1. BiGeS4 in #14: ML-HSE06 predicted band gap 2.29 eV
2. Ca2SCl2 in P-3m1: ML-DD-RSH-CAM predicted band gap 6.32 eV